Approximate values from a learned model for known or invented materials (not simulated directly).

[ML-r2SCAN meta-GGA] ordered CdTe₀.₅S₀.₅ (space group I4̄2d): mean κ_lat at 300 K with no phonon–isotope scattering (r2SCAN phonon BTE) = 4.6 W/m·K
[ML-r2SCAN meta-GGA] GaCoS₃ (space group Pnma), temperature: 300 K: κ_L (isotopically pure) = 23.6 W/m·K
[ML-r²SCAN+U] Ca₃Hf₂CrO₁₂ (space group C2/m), temperature: 300 K: κ_L (isotopically pure) = 2.19 W/m·K
[ML-r²SCAN+rVV10] CsK₃Fe₄Cl₁₆ (space group R3), temperature: 300 K: κ_L (isotopically pure) = 0.36 W/m·K
[ML-r2SCAN meta-GGA] barytocalcite BaCa(CO₃)₂: mean κ_lat at 300 K with no phonon–isotope scattering (r2SCAN phonon BTE) = 1.26 W/m·K
[ML-r²SCAN+rVV10] Dy₂TeS₂ (space group P3̄m1), temperature: 300 K: κ_L (isotopically pure) = 4.2 W/m·K
[ML-r2SCAN meta-GGA] Sc₃O₅ (space group P2₁/c), temperature: 300 K: κ_L (isotopically pure) = 5.1 W/m·K
[ML-r2SCAN meta-GGA] BaZn₂As₂ (space group P3̄m1), temperature: 300 K: κ_L (isotopically pure) = 4.2 W/m·K
[ML-r2SCAN meta-GGA] Sr₂V₂AsNO₁₂ (space group Cmc2₁), temperature: 300 K: κ_L (isotopically pure) = 1.38 W/m·K
[ML-r2SCAN meta-GGA] Cd₂Zn₂TeSe₃ (space group C2), temperature: 300 K: κ_L (isotopically pure) = 5.2 W/m·K
[ML-r2SCAN meta-GGA] Zn₃Cd₃As₂P₈ (space group R3): mean κ_lat at 300 K with no phonon–isotope scattering (r2SCAN phonon BTE) = 5.2 W/m·K
[ML-r²SCAN+U] CeBiF6 (space group Cmce), at 300 K: κ_L (isotopically pure) = 1.64 W/m·K
[ML-r2SCAN meta-GGA] H9C6NO3 (space group I-42d), temperature: 300: mean κ_lat at 300 K with no phonon–isotope scattering (r2SCAN phonon BTE) = 1.74 W/m·K
[ML-r²SCAN+rVV10] RhPTe₃ (space group R3̄), temperature: 300 K: κ_L (isotopically pure) = 7.6 W/m·K
[ML-r²SCAN+rVV10] LaCu₃Te₃ (space group R3̄), temperature: 300 K: κ_L (isotopically pure) = 1.08 W/m·K
[ML-r2SCAN meta-GGA] BaZnAl₂S₅ (space group P2₁), temperature: 300 K: κ_L (isotopically pure) = 1.40 W/m·K
[ML-r2SCAN meta-GGA] Na₃Zn₂CdP₃ (space group Pmma): mean κ_lat at 300 K with no phonon–isotope scattering (r2SCAN phonon BTE) = 1.82 W/m·K
[ML-r2SCAN meta-GGA] B₂₂P₃SeS₃ (space group P3̄m1), temperature: 300 K: κ_L (isotopically pure) = 98 W/m·K
[ML-r2SCAN meta-GGA] SrZnS₂ (space group P3), temperature: 300 K: κ_L (isotopically pure) = 1.46 W/m·K
[ML-r²SCAN+U] Ba₂Ni₃F₁₀ (space group C2/m), temperature: 300 K: κ_L (isotopically pure) = 1.59 W/m·K
[ML-r2SCAN meta-GGA] Na2ZrSeS2 (space group C2/m), temperature: 300: mean κ_lat at 300 K with no phonon–isotope scattering (r2SCAN phonon BTE) = 2.00 W/m·K
[ML-r2SCAN meta-GGA] SrCa₂N₂ (space group Ibca), temperature: 300 K: κ_L (isotopically pure) = 4.3 W/m·K
[ML-r²SCAN+U] K4CuTeO6 (space group P-1), at 300 K: κ_L (isotopically pure) = 1.99 W/m·K
[ML-r2SCAN meta-GGA] MgAl₂As₂O₇ (space group R32), temperature: 300 K: κ_L (isotopically pure) = 8.4 W/m·K
[ML-r2SCAN meta-GGA] Tl₂Sr₂Sn₂Mg₃Ge₄Se₁₆ (space group I4̄2d), temperature: 300: mean κ_lat at 300 K with no phonon–isotope scattering (r2SCAN phonon BTE) = 0.305 W/m·K
[ML-r2SCAN meta-GGA] K₂VO₂(PO₄) (space group P2₁/c), temperature: 300: mean κ_lat at 300 K with no phonon–isotope scattering (r2SCAN phonon BTE) = 0.66 W/m·K
[ML-r2SCAN meta-GGA] PbBCO₄ (space group P2₁2₁2₁), temperature: 300 K: κ_L (isotopically pure) = 1.12 W/m·K
[ML-r2SCAN meta-GGA] C₂₀H₃₈N₂O₈ (space group C2/m): mean κ_lat at 300 K with no phonon–isotope scattering (r2SCAN phonon BTE) = 1.58 W/m·K
[ML-r2SCAN meta-GGA] Sr₂Gd₄Al₂Cd₂O₁₃ (space group C2/c), temperature: 300 K: κ_L (isotopically pure) = 1.74 W/m·K
[ML-r2SCAN meta-GGA] Ca₃As₂ (space group P3̄m1): mean κ_lat at 300 K with no phonon–isotope scattering (r2SCAN phonon BTE) = 2.35 W/m·K
[ML-r²SCAN+rVV10] ZnCaTeSe (space group Pna2₁), temperature: 300 K: κ_L (isotopically pure) = 1.46 W/m·K
[ML-r²SCAN+rVV10] Na₇AgSi₄O₁₂ (space group P1), temperature: 300 K: κ_L (isotopically pure) = 1.58 W/m·K